Machine-learning estimates, not calculations

formula  space group  case  method  remark  result
zinc-blende SiGe  -  I_Si-V_Si complex, an ordered alloy  estimated HSE06  shallow levels aren't counted  transition level above valence band (+2/+1) 0.13 eV
3C-SiC  -  Ag_C substitution next to aluminum at a silicon site  surrogate HSE06  shallow levels aren't counted  ε(+2/+1) referenced to the valence band edge 0.15 eV
wurtzite AlN  P63mc  nearest-neighbour pair of Ag at a site normally held by Al and an interstitial Na atom  ML-estimated HSE06  shallow levels aren't counted  (0/-1) level measured from the valence band maximum 1.66 eV
zinc-blende GaSb  F-43m  Cl on Sb's site next to a vacancy of Sb  ML-estimated HSE06  shallow levels aren't counted  transition level for +1/0 relative to the VBM 0.51 eV